Machine-learning estimates, not calculations

Within ML-r2SCAN+rVV10, R-3m Bi(01-12) on Cmcm NiB(010) is found to have a work of separation of 1.42 J/m².
the titanium diantimonide (112)/titanium trialuminide (101) interface was studied in ML-r2SCAN+rVV10, where its work of separation equals 2.35 J/m².